Machine-learning estimates, not calculations

crystal & space group & system & method & remark & result \\
\hline
polar orthorhombic HfO2 & - & nearest-neighbour pair of an interstitial Mn atom and substitutional Sr on the Hf site & ML-predicted HSE06 & - & energy lowering upon pairing, Sr_Hf(-2) + Mn_i(+2) → Sr_Hf–Mn_i(0) 1.15 eV \\
beta-Si$_{3}$N$_{4}$ & P6$_{3}$/m, no. 176 & substitutional P impurity at the Si site adjacent to vanadium in an interstitial position & surrogate DFT-HSE06 & - & binding energy (positive if they attract) (Fermi level at mid-gap) 0.5 eV \\
alpha-quartz SiO2 & P3221 & Be_Si-Zr_Si complex & estimated HSE06 & shallow levels aren't counted & -1/-2 level, VBM-referenced 3.33 eV \\
3C-SiC & - & interstitial Mg atom with charge 0 & ML-HSE06 & - & migration barrier 2.1 eV \\
wurtzite GaN & P63mc & I on N's site next to O on N's site & surrogate HSE06 & - & binding energy for E_F pinned at mid-gap -0.67 eV \\
orthorhombic Si2N2O & - & Fe occupying one Si site immediately neighbouring a single Fe atom replacing Si & ML-HSE06 & shallow levels aren't counted & -3/-4 charge-state transition energy above the VBM 5.55 eV \\
silicon & - & complex of bromine replacing a silicon atom and a Cr_i interstitial & surrogate HSE06 & shallow levels aren't counted & +1/0 charge-state transition energy above the VBM 1.04 eV \\
anatase TiO2 & - & La_Ti substitutional defect as a nearest neighbour of the K_i defect & ML-estimated HSE06 & - & fixed-charge binding energy for La_Ti(+1) + K_i(+1) → La_Ti–K_i(+2) 0.02 eV \\
diamond & - & substitutional Sn on the C sublattice next to a F_i interstitial & estimated HSE06 & - & binding energy (Fermi level at the conduction band's bottom) 0.04 eV \\
monoclinic ZrO2 & P21/c & Cr_i-Zr_i complex & ML-estimated HSE06 & - & energy released by the reaction Cr_i(+2) + Zr_i(+4) → Cr_i–Zr_i(+6) -0.89 eV \\
MgO & Fm-3m & migration of interstitial He, rock-salt, charge +2 & estimated r2SCAN & - & migration enthalpy 1.09 eV \\
litharge-type SnO & - & Sb(i)(+1) & ML-predicted r2SCAN & - & rate-limiting migration barrier 0.74 eV \\
wurtzite ZnO & P63mc & Sb substituting for Zn and Zr at a site normally held by Zn side by side & ML-predicted HSE06 & - & binding energy (positive if they attract) (Fermi level at mid-gap) -1.44 eV \\
crystalline InGaZnO4, with Ga and Zn ordered in rows & - & Ge on Zn's site next to Lu on In's site & ML-estimated HSE06 & - & binding energy (positive if they attract) (Fermi level at the conduction band's bottom) 0.04 eV \\
rutile GeO2 & P42/mnm & Al-on-Ge substitution directly beside a single Sc atom replacing Ge & surrogate HSE06 & - & binding energy, neutral complex from neutral partners 0.75 eV \\
cubic BN & - & nearest-neighbor pair of W replacing a B atom and a Ba_B substitution & estimated HSE06 & - & binding energy (positive if they attract) (Ba_B(-1) + W_B(-1) → Ba_B–W_B(-2)) 0.26 eV \\
La2O3 & P-3m1 & Se hopping via vacancies, hexagonal, on O's site, paired with a vacancy of O, charge +2 & ML-predicted HSE06 & - & energy barrier for diffusion (excluding formation) 1.87 eV \\
sapphire (Al2O3) & - & Be on Al's site next to interstitial Be & estimated HSE06 & shallow levels aren't counted & transition level above valence band (+1/-1) 6.56 eV \\
zinc-blende ZnS & - & substitutional La on the Zn site with Ag at a site normally held by Zn as its nearest neighbour & ML-HSE06 & - & stabilization energy of the pair in Ag_Zn(-1) + La_Zn(+1) → Ag_Zn–La_Zn(0) 0.44 eV \\
cubic Y2O3 & - & C_O-Sr_Y complex & ML-predicted HSE06 & - & energy gain upon C_O(-2) + Sr_Y(-1) → C_O–Sr_Y(-3) -0.85 eV \\
Ga2O3 & C2/m & Sb_Ga-V_Ga pair in the -1 charge state, β-phase & ML-predicted r2SCAN & - & migration barrier 3.07 eV \\
wurtzite AlN & P63mc & Hf on Al's site next to P on N's site & ML-estimated HSE06 & - & binding energy for E_F pinned at the conduction band's bottom 0.55 eV \\
bixbyite In2O3 & - & Ca occupying one In site paired with interstitial Ni at nearest-neighbour distance & estimated HSE06 & - & complex binding energy for total charge 0 0.75 eV \\
HfZrO4 & Pc & Al_Hf-Sb_Hf complex, an ordered alloy & ML-estimated HSE06 & - & binding energy (positive if they attract) (Al_Hf(-1) + Sb_Hf(-1) → Al_Hf–Sb_Hf(-2)) 0.17 eV \\